Estimated by a model fitted to DFT

A nearest-neighbor pair of interstitial beryllium and an indium atom occupying a hafnium site in monoclinic HfO2 (space group P21/c) was studied in ML-HSE06 (remark: shallow levels aren't counted), where its energy of the +2/+1 transition above the valence band top equals 0.07 eV.
Within ML-predicted HSE06, the K_Ga-W_Zn complex in InGaZnO4 (space group P2/m) (an ordered alloy) (remark: shallow levels aren't counted) is found to have a +3/+2 level, VBM-referenced of 0.17 eV.
The nearest-neighbour configuration of In substituting for Si and Zn substituting for Si in silicon was studied in ML-predicted HSE06 (remark: shallow levels aren't counted), where its thermodynamic 0/-1 level above the valence band equals 0.51 eV.
Y in place of one Al atom next to a Na atom at an interstitial site in wurtzite AlN was studied in estimated HSE06 (remark: shallow levels aren't counted), where its +1/-1 charge-state transition energy above the VBM equals 5.27 eV.
Mn on Zr's site next to interstitial H in Hf0.5Zr0.5O2 in hafnia's polar orthorhombic form, with Hf and Zr in alternate (001) planes was studied in ML-estimated HSE06 (remark: shallow levels aren't counted), where its ε(+2/+1) referenced to the valence band edge equals 0.93 eV.
One Li atom in an interstitial position and P substituting for Si side by side in 4H-SiC (space group P63mc) was studied in ML-predicted HSE06 (remark: shallow levels aren't counted), where its +2/0 level, VBM-referenced equals 2.4 eV.
Within ML-estimated HSE06, an aluminum atom occupying a tin site next to silicon in place of one oxygen atom in cassiterite (SnO2) (remark: shallow levels aren't counted) is found to have a +3/+1 level relative to the VBM of 2.05 eV.
Fluorine on the oxygen site next to tantalum substituting for silicon in orthorhombic Si2N2O was studied in ML-predicted HSE06 (remark: shallow levels aren't counted), where its ε(0/-1) referenced to the valence band edge equals 5.31 eV.
A single Zn vacancy paired with Ga on the Te sublattice at nearest-neighbour distance in cubic ZnTe was studied in ML-estimated HSE06 (remark: shallow levels aren't counted), where its ε(-1/-2) above the valence band maximum equals 1.08 eV.
Within ML-estimated HSE06, gallium on the aluminum site beside a C_O substitution in θ-Al2O3 (space group C2/m) (remark: shallow levels aren't counted) is found to have a ε(+3/+2) referenced to the valence band edge of 1.6 eV.
The In_O-Si_In pair in bixbyite In2O3 was studied in ML-estimated HSE06 (remark: shallow levels aren't counted), where its transition level above valence band (+2/0) equals 1.97 eV.
Within ML-hybrid DFT (HSE06), a P-for-Si substitution adjacent to interstitial vanadium in zirconium(IV) silicate (space group I4₁/amd, No. 141) (remark: shallow levels aren't counted) is found to have an acceptor level (0/−1) above Ev of 5.34 eV.